{"compound": "amorphous Ga12Ge39Se15S34", "method": "ML-r²SCAN+D3", "remark": "a learned potential made the glass", "formation energy per atom (ΔEf) [eV atom⁻¹]": -0.25}